Machine-learning estimates, not calculations

With ML-predicted r2SCAN+rVV10, we obtain for NbRh3(100) [Pm-3m] on Zr2Ni(211) [I4/mcm] an ideal work of separation (W_sep) of 5 J/m^2. With ML-predicted r2SCAN+rVV10, we obtain for R-3 SbI3(0001) on Fm-3m Rb2TeCl6(111) an ideal work of separation (W_sep) of 0.2 J/m^2. Calculations on Cu3Au(111) [Pm-3m] on Nb3B2(111) [P4/mbm] with ML-predicted r2SCAN+rVV10 yield an ideal work of separation (W_sep) of 3.8 J/m^2. Calculations on I-4 ZnAl2Se4(100) on Pna21 CdP2(100) with ML-predicted r2SCAN+rVV10 yield an ideal work of separation (W_sep) of 0.3 J/m^2. Calculations on P42/m PdS(001) on F-43m AgI(100) with ML-predicted r2SCAN+rVV10 yield an ideal work of separation (W_sep) of 0.6 J/m^2. Calculations on BaPd(010) [Cmcm] on GeSe(100) [Pnma] with ML-predicted r2SCAN+rVV10 (remark: this method failed a lab check: work of separation) yield an ideal work of separation (W_sep) of 1 J/m^2. With ML-predicted r2SCAN+rVV10, we obtain for IrO2(100) [P4_2/mnm] on MgB2(10-10) [P6/mmm] an ideal work of separation (W_sep) of 4 J/m^2. With ML-predicted r2SCAN+rVV10, we obtain for La2Zr2O7(110) [Fd-3m] on B6As(10-11) [R-3m] an ideal work of separation (W_sep) of 1 J/m^2.